Formula & Symmetry & Theory & DOS(EF) [per eV per atom] \\
\hline
Ba6Co8SiSn26Rh2 & R3m & ML-r²SCAN & 0.380 \\
NiMg2Au & Cmcm & ML-r²SCAN & 0.374 \\
Bi4Sn2YCa4 & I4/mmm & ML-r²SCAN+rVV10 & 0.308 \\
Sr2Al4AgPb2 & C2/m & ML-r²SCAN & 0.319 \\
Ag2TeZnMg & P21/m & ML-r²SCAN & 0.154 \\
Y5TeRu2Rh13C & P6/mmm & ML-r²SCAN & 0.81 \\
Ga4La3Ba & P4/mmm & ML-r²SCAN & 0.562 \\
Zn6YTe3Si & P-6m2 & ML-r²SCAN & 0.204 \\